Approximate values from a learned model for materials that may not exist.

Within ML-r²SCAN+rVV10, glassy W–Sb–N (16 at.% W, 75 at.% Sb and 9 at.% N, mass density 2.484 g cm⁻³) (remark: a learned potential made the glass) is found to have an elastic modulus (E) of 61 GPa. Within ML-r²SCAN, melt-quenched amorphous Co–Sr–Al (84 at.% Co, 12 at.% Sr and 4 at.% Al) (remark: a learned potential made the glass; the modulus is about 15% above a fully relaxed glass's) is found to have an elastic modulus (E) of 88 GPa. Within ML-r²SCAN, melt-quenched amorphous Fe–Zr (64 at.% Fe and 36 at.% Zr) (remark: a learned potential made the glass; the modulus is about 15% above a fully relaxed glass's) is found to have an elastic modulus (E) of 101 GPa. amorphous W56Al23Ta21 oxide was studied in ML-r²SCAN+rVV10 (remark: a learned potential made the glass), where its elastic modulus (E) equals 47.6 GPa. Within ML-r²SCAN+rVV10, amorphous Si70Al30 oxynitride with 48% N (remark: a learned potential made the glass) is found to have an elastic modulus (E) of 171 GPa. Within ML-r²SCAN+rVV10, glassy silicon aluminum magnesium oxide (Al/(Si+Al+Mg) = 0.35, Mg/(Si+Al+Mg) = 0.29) (remark: a learned potential made the glass) is found to have an elastic modulus (E) of 105 GPa. glassy Ge–Sb–Te–Se (12 at.% Ge, 40 at.% Sb, 31 at.% Te and 17 at.% Se) was studied in ML-r²SCAN+rVV10 (remark: a learned potential made the glass), where its elastic modulus (E) equals 23.2 GPa. glassy boron hafnium oxide (Hf/(B+Hf) = 0.41) was studied in ML-r²SCAN+rVV10 (remark: a learned potential made the glass), where its elastic modulus (E) equals 84 GPa. Within ML-r²SCAN+rVV10, glassy Sn–Te–Se (8 at.% Sn, 33 at.% Te and 59 at.% Se) (remark: a learned potential made the glass) is found to have an elastic modulus (E) of 16.2 GPa. Within ML-r²SCAN+rVV10, glassy Si–Sb–Te–S (21 at.% Si, 6 at.% Sb, 64 at.% Te and 9 at.% S) (remark: a learned potential made the glass) is found to have an elastic modulus (E) of 16.1 GPa. glassy aluminum silicon yttrium oxide (Si/(Al+Si+Y) = 0.17, Y/(Al+Si+Y) = 0.15) was studied in ML-r²SCAN+rVV10 (remark: a learned potential made the glass), where its elastic modulus (E) equals 126 GPa. Within ML-r²SCAN+rVV10, glassy Sn–Te (17 at.% Sn and 83 at.% Te) (remark: a learned potential made the glass) is found to have an elastic modulus (E) of 21.9 GPa. glassy hafnium germanium aluminum oxide (Ge/(Hf+Ge+Al) = 0.35, Al/(Hf+Ge+Al) = 0.26) was studied in ML-r²SCAN+rVV10 (remark: a learned potential made the glass), where its elastic modulus (E) equals 117 GPa. glassy SiC (atomic ratio Si:C = 41:59, mass density 2.284 g cm⁻³) was studied in ML-r²SCAN+rVV10 (remark: a learned potential made the glass), where its elastic modulus (E) equals 187 GPa. Within ML-r²SCAN+rVV10, amorphous N51B38Hf11 oxide (remark: a learned potential made the glass) is found to have an elastic modulus (E) of 46.0 GPa. glassy Co–Bi–N (50 at.% Co, 24 at.% Bi and 26 at.% N, mass density 2.317 g cm⁻³) was studied in ML-r²SCAN+rVV10 (remark: a learned potential made the glass), where its elastic modulus (E) equals 85 GPa.